ML-HSE06 + spin-orbit coupling predicts that AlxGa1−xSb (x = 0.4375)/MgS1−xTex (x = 0.4375), strained to InP (001) (remark: this method failed a lab check) has a band offset VBM(Al0.4375Ga0.5625Sb) − VBM(MgS0.5625Te0.4375) of 1.8 eV.
ML-HSE06 + spin-orbit coupling gives In0.4375Ga0.5625As0.9375Sb0.0625/AlP1−xSbx (x = 0.3125), strained to In0.0625Al0.9375As0.875Sb0.125 (001) (remark: this method failed a lab check) a band offset VBM(In0.4375Ga0.5625As0.9375Sb0.0625) − VBM(AlP0.6875Sb0.3125) of 0.4 eV.